Every entry in this file is a machine-learned estimate of what the listed functional would return, not a calculated or measured result. Some random noise has been added.

The entry for the vacancy-dopant cluster BIn2V in diamond cubic Si (Fd-3m) records the estimated hybrid DFT (HSE06) total complex binding energy (summed formation energies of the neutral constituents minus that of the neutral cluster) as about 4.2 eV.
For a system consisting of Si-terminated Ti3SiC2(0001) covered first with 2.2e14 atoms/cm² of H and then with AgMg(110) (remark: this method has passed no lab check, and failed one on pairs that react), the estimated r2SCAN+rVV10 relaxed separation work is 1.96 J/m2.
When the (Mg_Si–Ta_Si) defect complex in zincblende SiGe (an ordered alloy) is treated with estimated hybrid DFT (HSE06), the pair binding energy for neutral pair from neutral constituents (energy released on pairing) is 1.5 eV.
In the case of Si-I containing a single Al interstitial attached to a vacancy decorated with four Bi on adjacent substitutional sites, the attachment energy (one extra neutral interstitial joining a neutral cluster, positive if bound) from estimated hybrid DFT (HSE06) is 1.21 eV.
In this work, the total complex binding energy (summed formation energies of the neutral constituents minus that of the neutral cluster) for a cluster of one In and two Al substituted next to a vacancy in Si-I at the estimated hybrid DFT (HSE06) level is about 4.2 eV.
Property: pair binding energy for neutral defects (energy cost of separating the pair); system: Pd on Zn's site next to interstitial Au in wurtzite ZnO (P63mc); estimated hybrid DFT (HSE06) value: 3.03 eV.
With exchange and correlation described by estimated DFT (r2SCAN), the relaxed interfacial work of separation for ReO3(110) covered first with S at 0.36 monolayer coverage and then with Au(111) (remark: not checked against measurements) is about 0.1 J/m2.
Note that the estimated hybrid DFT (HSE06) binding energy E_b (positive if bound) for neutral pair from neutral constituents for an As–Cu defect pair (As_O–Cu_i) in B4 zinc oxide is 2.33 eV.
For the separation energy per unit area (after relaxation, impurity kept on the side that minimizes the energy) for the Bi(0001)/Al-terminated V2AlC(0001) interface after the addition of F impurities at 6.1e14 cm⁻² (remark: this method has passed no lab check, and failed one on pairs that react), the estimated r2SCAN+rVV10 value is 0.3 J/m2.
Checked the estimated hybrid DFT (HSE06) interstitial trapping energy (energy before capture minus energy after, neutral charge states throughout) for an extra Li atom between lattice sites trapped by a dopant-vacancy complex of composition SV in silicon-I and got 1.7 eV.
System: a vacancy of S next to Ag on Zn's site in zinc-blende ZnS (F-43m); functional: estimated hybrid DFT (HSE06); E_bind for neutral defects (isolated defects minus complex): 3.8 eV.
